Every entry in this file is a machine-learned estimate of what the listed functional would return, not a calculated or measured result. Some random noise has been added.

Our ML-r2SCAN estimate of the relaxed work of separation for bixbyite-type Sc2O3(110) covered first with 7.3e14 H atoms per square centimetre and then with Sb(0001) (remark: not checked against measurements) is about 0.3 J/m2.
Going by ML-r2SCAN+rVV10, the relaxed film-substrate work of separation for the Rh(001)/MoN(10-11) (δ-MoN structure) stack with a sheet density of 2.3e14 F atoms per cm² between the layers (remark: this method has passed no lab check, and failed one on pairs that react) should be 2.6 J/m2.
Density functional theory with ML-r2SCAN+rVV10 puts the work of adhesion (energy per area to part the interface into relaxed surfaces, leaving the impurity where the energy is lower) for the Sn(100)/Li2O(111) (antifluorite structure) stack with C impurities at 1.4e15 cm⁻² between the layers (remark: this method failed a lab check: a work of adhesion's change between two substrates) at 0.6 J/m2.
The short answer is that the ML-r2SCAN relaxed separation work for Au(001) on aluminium diboride-type ScB2(10-11) with an amount of F equivalent to 1 ML trapped beneath the film (remark: not checked against measurements) is 0.2 J/m².
System: a layer of In(101) on a substrate of Mo2C(111) (ζ-Fe2N structure) with N at an areal density of 9.2 nm^-2 sandwiched between them (remark: this method has passed no lab check, and failed one on pairs that react); functional: ML-r2SCAN+rVV10; relaxed interfacial work of separation: 1.5 J/m2.
The short answer is that the ML-r2SCAN work of separation (relaxed separated slabs minus the joined interface, per unit area, with the impurity on its preferred side) for the Pb(001)-on-Pd2Si(10-11) (Fe2P structure) interface carrying 9.4 Cl atoms per square nanometre (remark: not checked against measurements) is about 0.26 J/m2.
